# ML estimates for real and hypothetical materials

Cu(111)/MgF2(101) interface by ML-r2SCAN+rVV10 with HSE06 band edges => n-type Schottky barrier height 3.37 eV
Fm-3m LiH(100) on a F-43m ZnTe(110) substrate by ML-r2SCAN+rVV10 (remark: this method failed a lab check) => interfacial work of separation 0.24 J/m2
BaSn0.25Ti0.75O3/KNbO3 on KTaO3(001) by an ML model of a dielectric-dependent hybrid+SOC (remark: this method failed a lab check) => conduction band discontinuity ΔEc (positive if higher in KNbO3) -0.51 eV
amorphous 62.1TiO2-30.3Al2O3-7.6Ta2O5 (mol%) by ML-r2SCAN+rVV10 (remark: a learned potential made the glass) => formation energy -3.23 eV per atom